{"compound": "monoclinic Cu2In2SeS3", "space_group": "C2", "system": "substitutional Mg on the Cu site (Mg_Cu)", "method": "ML-hybrid DFT (HSE06)", "remark": "further charges may be stable", "transition level above valence band (+1/0) [eV]": 1.06}
{"compound": "Zn4SeS3", "space_group": "P-43m", "system": "P on S's site", "method": "ML-r2SCAN with HSE06 band edges", "remark": "further charges may be stable", "transition level above valence band (0/-1) [eV]": 0.74}
{"compound": "orthorhombic SrNi3Ir2 intermetallic", "space_group": "Cmcm", "system": "(001) facet", "method": "ML-DFT (r2SCAN)", "work function [eV]": 3.44}
{"compound": "CoPd6Zn", "space_group": "P4/mmm", "method": "ML-DFT (r2SCAN)", "energy of formation [eV/atom]": -0.16}
{"compound": "hexagonal Ti2SnPb3O12 (titanium tin lead oxide)", "space_group": "P63/m", "system": "(11-20) facet", "method": "ML-DFT (r2SCAN)", "surface energy [J/m2]": 0.85}
{"compound": "VNi3(001)/TiO2(101) [P42/mnm] interface", "method": "ML-r2SCAN+rVV10", "remark": "this method failed a lab check", "work of separation [J/m²]": 2.74}
{"compound": "orthorhombic ZnV2O6 (zinc metavanadate)", "space_group": "Pbcn", "system": "H interstitial (H_i)", "method": "an ML model of the study of a defect (r2SCAN, against HSE06's band edges)", "remark": "further charges may be stable", "defect's formation energy in mid-gap, under the growth that favours it [eV]": -0.39}
{"compound": "orthorhombic Ba2MgCl6 (barium magnesium chloride)", "space_group": "Pmm2", "method": "ML-r2SCAN+rVV10", "hole mass [m_e]": 2.66}
{"compound": "monoclinic KFeTe2 (potassium iron telluride)", "space_group": "C2/c", "system": "(010) facet", "method": "ML-DFT (r2SCAN)", "ionization energy [eV]": 4.34}
{"compound": "Ba2ZnN", "space_group": "P-1", "system": "(111) surface", "method": "an ML model of the study of adsorption in HSE06 (starting from r2SCAN's structures)", "adsorption energy of H by HSE06 [eV]": -0.76}
{"compound": "tetragonal MgP2 (magnesium phosphide)", "space_group": "P43212", "method": "ML-DFT (r2SCAN)", "remark": "without LO-TO splitting", "top optical phonon [cm-1]": 468}
{"compound": "IrSbSe", "space_group": "P213", "system": "Sb vacancy", "method": "ML-r2SCAN with HSE06 band edges", "remark": "further charges may be stable", "transition level above valence band (0/-1) [eV]": 1.09}
{"compound": "tetragonal Pt3Ge (platinum germanide)", "space_group": "P42/n", "system": "Ge–Pt antisite pair, charge: 0", "method": "ML-DFT (r2SCAN)", "energy to exchange two nearby atoms [eV]": 1.92}
{"compound": "titanium in copper at 500 K", "method": "ML-DFT (r2SCAN)", "free energy of segregation to grain boundaries [eV]": -0.45}
{"compound": "FeAs7Ir7SeS8", "space_group": "P3m1", "system": "at 300 K", "method": "ML-DFT (r2SCAN)", "isotopically pure lattice thermal conductivity [W/(m K)]": 21.6}
{"compound": "tetragonal TiZrC2 (titanium zirconium carbide)", "space_group": "P4/mmm", "system": "neutral C vacancy (V_C), C-rich regime", "method": "ML-DFT (r2SCAN)", "defect formation energy [eV]": 0.52}
{"compound": "MgCd2Se3", "space_group": "Imm2", "system": "(011) surface", "method": "ML-DFT (r2SCAN)", "ionization energy [eV]": 6.19}
{"compound": "NiSi on InAlP2(001)", "method": "ML-DFT (r2SCAN)", "interface energy [J/m²]": 1.23}
{"compound": "trigonal ZrAlSe2SCl", "space_group": "P-3m1", "method": "ML-r2SCAN+D4", "bulk modulus [GPa]": 27.5}
{"compound": "In0.125Ga0.875As0.5Sb0.5/InGaSb (In fraction 0.3125) heterojunction, coherently strained to (001)-oriented InP", "method": "ML-HSE06 + spin-orbit coupling", "remark": "this method failed a lab check", "electron barrier from the first layer into the second [eV]": 0.26}
{"compound": "triclinic Be7Ti22TaW3Al33", "space_group": "P1", "system": "neutral Al vacancy (V_Al), Al-rich regime", "method": "ML-DFT (r2SCAN)", "defect formation energy [eV]": 1.73}
{"compound": "cubic PdAsBi (100) surface", "space_group": "P213", "method": "ML-DFT (r2SCAN)", "adsorption energy of CH3 by r2SCAN [eV]": 0.80}
{"compound": "orthorhombic Sr2Ta2O7 (strontium pyrotantalate)", "space_group": "Cmcm", "method": "ML-r2SCANh", "electronic permittivity": 3.98}
{"compound": "monoclinic Ga4SiO8", "space_group": "C2/m", "system": "Si-on-Ga antisite defect (Si_Ga), in the growth limit that most favours this defect", "method": "ML-r2SCAN with HSE06 band edges", "remark": "further charges may be stable", "formation energy with Fermi level in mid gap [eV]": -0.72}